Estimated by a model fitted to DFT

| Formula | Method | Remark | Work of separation [J/m^2] |
|---|---|---|---|
| P63/mmc Hf(0001) on R3m CsGeI3(11-20) | ML-estimated r2SCAN+rVV10 | this method failed a lab check: work of separation | 1.82 |
| rutile-structured IrO2(101) covered by Ti(0001) | ML-estimated r2SCAN+rVV10 | this method has passed no lab check, and failed one on pairs that react | 7.01 |
| YNi2(111) (Fd-3m) with a NdZn(110) (Pm-3m) overlayer | ML-estimated r2SCAN+rVV10 | - | 2.48 |
| Cu(111) (Fm-3m) with a TbZn(111) (Pm-3m) overlayer | ML-estimated r2SCAN+rVV10 | - | 2.72 |
| BaTe2(101) (I4/mcm) with a Sr2TiO4(001) (I4/mmm) overlayer | ML-estimated r2SCAN+rVV10 | - | 0.49 |
| NbN(10-10) (P-6m2) with a PdCu3(110) (Pm-3m) overlayer | ML-estimated r2SCAN+rVV10 | - | 2.13 |
| Fm-3m TiN(100) on Fm-3m MnSe(100) | ML-estimated r2SCAN+rVV10 | this method failed a lab check: work of separation | 1.11 |
| Pm-3m VTc(110) on Im-3m Na(100) | ML-estimated r2SCAN+rVV10 | - | 1.31 |